Estimated by a model fitted to DFT

Calculations on the N-Sb pair (N_i–Sb_La) in hexagonal lanthana with estimated HSE yield a binding energy (Sb_La′′ + N_i′ -> (Sb_La-N_i)′′′, positive if bound) of 0.41 eV. Calculations on N migration by the interstitial mechanism in SiC (space group P63mc) (4H, charge -2) with ML-r²SCAN yield a migration barrier of 2.17 eV. Calculations on Fe diffusing interstitially in α-quartz silicon dioxide (charge state +3) with ML-predicted r²SCAN yield a migration barrier of 0.23 eV. With ML-estimated HSE, we obtain for the As-Ag pair (As_O–Ag_Si) in zircon-type ZrSiO4 (remark: shallow levels aren't counted) a (2+/+) charge transition level above the VBM of 1.94 eV. Calculations on N migration by the vacancy mechanism in ZnS (space group F-43m) (zinc-blende, on S's site, paired with a vacancy of S, charge +1) with ML-predicted r²SCAN yield a migration barrier of 2.04 eV. With ML-estimated HSE, we obtain for the Se-Ba pair (Se_O–Ba_Hf) in m-hafnia (remark: shallow levels aren't counted) a (4+/2+) charge transition level above the VBM of 1.37 eV. Calculations on Si on Ti's site next to interstitial H in rutile TiO2 (space group P42/mnm) with surrogate HSE yield a binding energy (Si_Ti^{×} + H_i^{•} -> (Si_Ti-H_i)^{•}, positive if bound) of 0.17 eV. With surrogate HSE, we obtain for the vacancy-Sc pair (V_O–Sc_Hf) in hafnon (hafnium orthosilicate) a binding energy (Sc_Hf′ + V_O′′ -> (Sc_Hf-V_O)′′′, positive if bound) of -0.75 eV. Calculations on the O-Zn pair (O_i–Zn_Zr) in ordered Hf0.5Zr0.5O2 (space group Pc) (ordered alloy structure) with estimated HSE yield a binding energy (Zn_Zr′′ + O_i^{×} -> (Zn_Zr-O_i)′′, positive if bound) of 0.54 eV. With surrogate HSE, we obtain for the vacancy-N pair (V_P–N_P) in zinc blende indium(III) phosphide a binding energy (N_P^{×} + V_P′ -> (N_P-V_P)′, positive if bound) of 0.16 eV. With estimated HSE, we obtain for the vacancy-Ba pair (V_N–Ba_B) in h-boron nitride (remark: shallow levels aren't counted) a (0/−) charge transition level above the VBM of 4.3 eV. Calculations on the Ta-Mg pair (Ta_Al–Mg_Al) in corundum (aluminum oxide) with surrogate HSE yield a binding energy (Mg_Al′ + Ta_Al^{×} -> (Mg_Al-Ta_Al)′, positive if bound) of 0.14 eV.